Surrogate-model predictions:

With ML-r2SCAN+rVV10 with HSE06 band edges, we obtain for the TiC(100)–single-layer h-BN interface (remark: this method failed a lab check) a Schottky barrier Φ_n of 3.08 eV.
With ML-r2SCAN meta-GGA, we obtain for Ba4ZrSe6 (space group R-3c, No. 167) an electronic contribution to the dielectric constant from r2SCAN of 6.13.
Calculations on the β-Al1.25In0.5Ga0.25O3/β-Al0.25In0.25Ga1.5O3 heterojunction on β-Al0.5Ga1.5O3(−201) with an ML model of a dielectric-dependent hybrid + SOC (remark: this method failed a lab check) yield a VBO (β-Al1.25In0.5Ga0.25O3 − β-Al0.25In0.25Ga1.5O3) of -0.01 eV.
With an ML model of a dielectric-dependent hybrid + SOC, we obtain for the PbHfxSn1−xO3 (x = 0.5)/Ca0.5Pb0.5Zr0.5Hf0.5O3 heterojunction on Sr0.5Ca0.5Hf0.25Sn0.75O3(001) (remark: this method failed a lab check) a CBO (Ca0.5Pb0.5Zr0.5Hf0.5O3 − PbHf0.5Sn0.5O3) of 1.69 eV.